Estimated by a model fitted to DFT

The Ca_Hf-Ti_Hf pair in polar orthorhombic HfO2 was studied in surrogate HSE06 (remark: shallow levels aren't counted), where its ε(0/-2) referenced to the valence band edge equals 1.26 eV.

Within ML-predicted HSE06, Ca in place of one Al atom paired with interstitial Cr in wurtzite AlN (remark: shallow levels aren't counted) is found to have a ε(+3/+2) above the valence band maximum of 0.14 eV.